Neural-network predictions for known or invented materials (not calculations).

Rh(001) on HfGeO4(001) (scheelite structure) / ML-r²SCAN+rVV10 (remark: this method failed a lab check) / interfacial work of separation 1.56 J/m²
TiN(001) on BaWO4(001) (scheelite structure) / ML-r²SCAN+rVV10 (remark: this method failed a lab check) / interfacial work of separation 0.73 J/m²
Si-ended V₃Si(111) (A15 type)–Tl(0001) interface / ML-r²SCAN+rVV10 (remark: this method failed a lab check) / interfacial work of separation 1.71 J/m²
GeO₂(101) (rutile structure)–Pd(111) interface / ML-r²SCAN+rVV10 (remark: this method failed a lab check) / interfacial work of separation 1.47 J/m²
SrF₂(110) (fluorite type)–Ta(110) interface / ML-r²SCAN+rVV10 (remark: this method failed a lab check) / interfacial work of separation 0.72 J/m²
SiC(101̄0) (4H structure)–Ir(001) interface / ML-r²SCAN+rVV10 (remark: this method failed a lab check) / interfacial work of separation 4.33 J/m²
N-ended Ti₃AlN(111) (antiperovskite type)–Pt(111) interface / ML-r²SCAN+rVV10 (remark: this method failed a lab check) / interfacial work of separation 4.61 J/m²
In(101) on Y2Si2O7(110) (thortveitite structure) / ML-r²SCAN+rVV10 (remark: this method failed a lab check) / interfacial work of separation 0.55 J/m²
Bi₂O₃(1̄01) (bismite type)–Zn(0001) interface / ML-r²SCAN+rVV10 (remark: this method failed a lab check) / interfacial work of separation 0.57 J/m²
Y(0001) on TiO2(001) (brookite structure) / ML-r²SCAN+rVV10 (remark: this method failed a lab check) / interfacial work of separation 3.08 J/m²
SrO(001) (rock salt type)–Ga(010) interface / ML-r²SCAN+rVV10 (remark: this method failed a lab check) / interfacial work of separation 0.77 J/m²
Zn(0001) on N-ended MoN(11−20) (δ-MoN structure) / ML-r²SCAN+rVV10 (remark: this method failed a lab check) / interfacial work of separation 0.75 J/m²